tetragonal BiVOTe (#129), v_V^0, V-rich / ML-DFT (r2SCAN) / E_f: 1.81 eV
monoclinic SiB4O8 (#5), V_Si^0, Si-rich / ML-DFT (r2SCAN) / E_f: 13.86 eV
tetragonal neodymium cobalt iridium silicide NdCoIrSi2 (#119), V_Nd^0, Nd-rich / ML-DFT (r2SCAN) / E_f: 4.66 eV
hexagonal intermetallic LaAu5 (#191), V_Au^0, Au-rich / ML-DFT (r2SCAN) / E_f: 0.53 eV
Nb5Ge3 (I4/mcm), neutral Ge vacancy, Ge-rich / ML-DFT (r2SCAN) / E_f: 2.67 eV
Y2MgScZn2In3S12 (R3c), neutral S vacancy, S-rich / ML-r2SCAN+rVV10 / E_f: 2.82 eV
orthorhombic lanthanum osmium boride LaOsB4 (#55), V_La^0, La-rich / ML-DFT (r2SCAN) / E_f: 4.35 eV
tetragonal Y4ScGeS4 (#87), V_Y^0, Y-rich / ML-r2SCAN+rVV10 / E_f: 2.32 eV
trigonal barium tin bromide BaSn2Br6 (#162), V_Sn^0, Sn-rich / ML-DFT (r2SCAN) / E_f: 2.22 eV
monoclinic copper manganese sulfide Cu3Mn4S8 (#8), V_S^0, S-rich / ML-DFT (r2SCAN) / E_f: 1.63 eV
cubic Mn3ON (#221), V_O^0, O-rich / ML-DFT (r2SCAN) / E_f: 3.96 eV
orthorhombic calcium tin oxide Ca2SnO4 (#55), V_Sn^0, Sn-rich / ML-DFT (r2SCAN) / E_f: 10.75 eV
hexagonal molybdenum nitride MoN (#187), V_Mo^0, Mo-rich / ML-DFT (r2SCAN) / E_f: -0.65 eV
tetragonal copper tantalum vanadium telluride Cu6TaVTe8 (#115), v_Te^0, Te-rich / ML-r2SCAN+rVV10 / E_f: 3.62 eV
triclinic tantalum telluride Ta9Te8 (#1), V_Ta^0, Ta-rich / ML-DFT (r2SCAN) / E_f: 1.17 eV
tetragonal barium neodymium oxide Ba3Nd2O6 (#139), V_O^0, O-rich / ML-DFT (r2SCAN) / E_f: 5.91 eV